Machine-learning estimates, not calculations

With estimated r2SCAN+rVV10, we obtain for Pt3Sn(111) on Ta2Si(101) (CuAl2 structure) (remark: this method has passed no lab check, and failed one on pairs that react) a work of separation of 3.95 J/m².
Calculations on rhombohedral MoS2(0001) covered by hexagonal GaN(0001)B with estimated r2SCAN+rVV10 yield a work of separation of 0.5 J/m².
Calculations on Pm-3m MgAu(111) on R-3c AlF3(0001) with estimated r2SCAN+rVV10 (remark: this method failed a lab check: work of separation) yield a work of separation of 1.23 J/m².
Calculations on cubic TiCoSb(110) covered by TiSi2(010) [Fddd] with estimated r2SCAN+rVV10 (remark: this method failed a lab check: work of separation) yield a work of separation of 2.75 J/m².
Calculations on Pm-3m YPt3(111) on R-3m Sb2Te3(0001) with estimated r2SCAN+rVV10 (remark: this method failed a lab check: work of separation) yield a work of separation of 1.29 J/m².
With estimated r2SCAN+rVV10, we obtain for P-62m TaN(10-11) on Pm-3m TbMg(110) a work of separation of 2.74 J/m².
Calculations on P-3m1 Er2O2Se(01-11) on Cmcm Ta3N5(001) with estimated r2SCAN+rVV10 yield a work of separation of 1.34 J/m².
With estimated r2SCAN+rVV10, we obtain for cubic BeTe(110) covered by cubic NdZn(100) (remark: this method failed a lab check: work of separation) a work of separation of 1.35 J/m².
With estimated r2SCAN+rVV10, we obtain for Cmcm ZrSi(001) on F-43m CdS(110) (remark: this method failed a lab check: work of separation) a work of separation of 1.39 J/m².
Calculations on rhombohedral RbPrSe2(10-11) covered by hexagonal Cd(0001) with estimated r2SCAN+rVV10 (remark: this method failed a lab check: work of separation) yield a work of separation of 0.34 J/m².
Calculations on cubic MgO(100) covered by tetragonal MoSi2(001) with estimated r2SCAN+rVV10 (remark: this method failed a lab check: work of separation) yield a work of separation of 0.81 J/m².
Calculations on orthorhombic In4Te3(010) covered by cubic ZrMo2(110) with estimated r2SCAN+rVV10 (remark: this method failed a lab check: work of separation) yield a work of separation of 1.95 J/m².
Calculations on polar orthorhombic hafnia-type HfO2(100) with a Zn(0001) overlayer with estimated r2SCAN+rVV10 (remark: this method failed a lab check: a work of adhesion's change between two substrates) yield a work of separation of 0.56 J/m².
With estimated r2SCAN+rVV10, we obtain for orthorhombic BiGaO3(001) covered by orthorhombic NiSb2(010) (remark: this method failed a lab check: work of separation) a work of separation of 0.64 J/m².
With estimated r2SCAN+rVV10, we obtain for rhombohedral RbLuSe2(10-14) covered by monoclinic Cu2SiS3(010) a work of separation of 0.54 J/m².
With estimated r2SCAN+rVV10, we obtain for hexagonal Sr(10-10) covered by cubic SmRh(111) a work of separation of 2.01 J/m².